Surrogate-model predictions

| compound | theory | remark | W_sep [J/m2] |
|---|---|---|---|
| AgMg(110) on Pb-ended PbTiO3(100) (tetragonal perovskite structure) | surrogate r2SCAN+rVV10 | this method failed a lab check: a work of adhesion's change between two substrates | 0.9 |
| film of Cu₂ZnGeTe₄(001) on OsP₂(101) | surrogate r2SCAN+rVV10 | - | 1.5 |
| film of Nb₆C₅(021) on LaRu₂(111) | surrogate r2SCAN+rVV10 | - | 3.4 |
| film of SiC(110) [F4̄3m] on Cu₂HgSiTe₄(110) | surrogate r2SCAN+rVV10 | - | 1.1 |
| Ce(001)/HfC(110) | surrogate r2SCAN+rVV10 | this method has passed no lab check, and failed one on pairs that react | 3.9 |
| film of Ti₂AlC(0001) on LiO(0001) | surrogate r2SCAN+rVV10 | this method failed a lab check: work of separation | 10.9 |
| film of BaI₂(001) on CaI₂(0001) | surrogate r2SCAN+rVV10 | - | 0.1 |
| P6222 TaGe2(10-11) on P21/c ZnAs2(100) | surrogate r2SCAN+rVV10 | this method failed a lab check: work of separation | 1.3 |